1. trigonal ScMo4PdO12 [P3, trigonal]: ML-PBEsol resistivity ρ at 300 K 72 uOhm cm
2. Ca2Au4Zn3 [Cmcm]: ML-r2SCAN resistivity ρ at 300 K 27.7 uOhm cm
3. hexagonal NbNi2 [P6/mmm, hexagonal]: ML-PBEsol + spin-orbit coupling resistivity ρ at 300 K 15.5 uOhm cm
4. rhombohedral Ni2Tc3Si [R-3m, rhombohedral]: ML-r2SCAN resistivity ρ at 300 K 44.5 uOhm cm
5. orthorhombic Zr2TlCuNiIr [Pma2, orthorhombic]: ML-r2SCAN resistivity ρ at 300 K 40.5 uOhm cm
6. hexagonal Mn3Al9Si [P6_3/mmc, hexagonal]: ML-PBEsol resistivity ρ at 300 K 36.6 uOhm cm
7. orthorhombic Pd4ZnB3 [Pmn2_1, orthorhombic]: ML-r2SCAN resistivity ρ at 300 K 38.4 uOhm cm
8. Co2Ti9N2I5 [P-4m2]: ML-r2SCAN resistivity ρ at 300 K 147 uOhm cm
9. orthorhombic CoPd5Sb3 [Amm2, orthorhombic]: ML-r2SCAN resistivity ρ at 300 K 48 uOhm cm
10. Ta2Zn [I4/mmm]: ML-r2SCAN resistivity ρ at 300 K 20.6 uOhm cm
11. Ta6LaSb2 [P-62m]: ML-PBEsol + spin-orbit coupling resistivity ρ at 300 K 119 uOhm cm
12. Al7Co8Sn14Ir10 [P4/m]: ML-r2SCAN resistivity ρ at 300 K 36.5 uOhm cm